Machine-learning estimates, not calculations

* zinc-blende InP (space group F-43m), Ag on In's site next to interstitial F: estimated HSE binding energy (positive if they attract) (Ag_In(-1) + F_i(+1) → Ag_In–F_i(0)) 0.63 eV
* beta-Si3N4 (space group P63/m), Be on Si's site next to interstitial H: ML-predicted HSE (remark: shallow levels aren't counted) transition level above valence band (0/-1) 0.49 eV
* wurtzite aluminum nitride, (Ni$_\text{i}$ + Si$_\text{N}$) complex: surrogate HSE (remark: shallow levels aren't counted) transition level above valence band (0/-1) 3.49 eV
* Sc$_{2}$O$_{3}$ (scandium oxide) (space group Ia$\bar{3}$, #206), interstitial Mo diffusion, bixbyite, charge state +2: ML-estimated r²SCAN migration barrier 2.01 eV